Estimated by a model fitted to DFT

| crystal | space group | case | theory | binding energy of the complex (> 0 is attractive) for (Cu_La–V_La)⁻ from Cu_La⁰ + V_La⁻ [eV] |
|---|---|---|---|---|
| hexagonal lanthana | P3̄m1 | copper–vacancy complex (CuLa–VLa) | ML-hybrid DFT (HSE06) | 1.03 |